Machine-learning estimates, not calculations

Fe(110)–Re-terminated ReB2(0001) (rhenium diboride type) interface
functional: ML-r²SCAN+rVV10
remark: this method has passed no lab check, and failed one on pairs that react
work of separation: 5.4 J/m²